These calculated values have been blurred a little, so none is exact.

Our approximate r²SCAN estimate of the E_form(vacancy) for Ru migration by the vacancy mechanism in Ta (Im-3m, bcc, on Ta's site, paired with a vacancy of Ta) is about 2.79 eV.
In the approximate r2SCAN (VASP, relaxed) description of As for Si in the film (site 7, with 5 Ti and 3 Si as neighbours) at a contact of amorphous Ti0.50Si0.50 on Si, sample 11, the electron barrier height shift is 0.1 eV.
In the approximate r²SCAN description of migration of the Zr(Ag)–V(Ag) pair in fcc Ag, the impurity-vacancy binding energy (positive for attraction) is -0.02 eV.
Next is Hf on In's site next to a vacancy of O in bixbyite In2O3 (Ia-3), where approximate r²SCAN puts the lowest energy found at a separation of 3.83 Å relative to the nearest-neighbor pair (charge state +3) at -0.26 eV.
With the approximate HSE functional, the migration barrier for 3D diffusion for C migration by the vacancy mechanism in Ge (Fd-3m, diamond-cubic, on Ge's site, paired with a vacancy of Ge, charge -2) works out to about 2.7 eV.
The table lists the approximate HSE binding energy Eb (positive = bound) for neutral defects for a Ca atom occupying a La lattice site complexed with a F atom occupying an O lattice site in rhombohedral perovskite LaAlO3 as about 5.7 eV.
Entry for Sn for Si in plane 2 (site 1, with 4 Si as neighbours) at a contact of amorphous Mo0.33Si0.67 on Si, sample 2: approximate r2SCAN (VASP, unrelaxed, k points: 2, spin orbit: False) impurity segregation energy from the bulk = -0.2 eV.
Result for migration of the Ni(Mg)–V(Mg) pair in rock-salt MgO (charge state -2, unpaired electrons: 2), approximate HSE level, migration barrier for 3D diffusion: about 1.64 eV.
